Task: estimate the ML-r²SCAN result for Mg10V3Zn4In3Au18 (space group R3m).
Answer: reflectance at 633 nm 68.5 %

Task: estimate the ML-r²SCAN result for Pd5Pt2Au5 (space group P6_3/mmc).
Answer: reflectance at 633 nm 66.1 %

Q: What does ML-r²SCAN give for NbFeSi2 (space group Immm)?
A: The reflectance at 633 nm is 49.3 %.

Q: What does ML-r²SCAN give for CrS2Pt (space group P321)?
A: The reflectance at 633 nm is 41.2 %.

Task: estimate the ML-r²SCAN result for Y2Au7Zn3 (space group P-42_1m).
Answer: reflectance at 633 nm 71.8 %

Task: estimate the ML-r²SCAN result for Zn3Ni8Cu (space group R3m).
Answer: reflectance at 633 nm 65.5 %

Q: What does ML-r²SCAN give for Hf3Sc15CoPt2 (space group P3m1)?
A: The reflectance at 633 nm is 52.3 %.

Task: estimate the ML-r²SCAN result for Zr2Ta4PdPtN2 (space group P-3m1).
Answer: reflectance at 633 nm 57.5 %

Q: What does ML-r²SCAN give for Ca2Ni4AlSn3 (space group P-4m2)?
A: The reflectance at 633 nm is 59.0 %.

Q: What does ML-r²SCAN give for Zr2IrAu2Zn (space group Amm2)?
A: The reflectance at 633 nm is 52.4 %.

Task: estimate the ML-r2SCAN+rVV10 result for Sr2La8Hf2Se11 (space group C2/m).
Answer: reflectance at 633 nm 39.0 %

Task: estimate the ML-r²SCAN result for V2Pd3B5 (space group Imm2).
Answer: reflectance at 633 nm 55.8 %